Surrogate-model predictions

At the ML-hybrid DFT (HSE06) level, C on O's site next to Mo on Hf's site in HfO2 in Pca21 shows a binding energy (positive if they attract) (Fermi level at the host's own trapped hole's level) of -2.1 eV.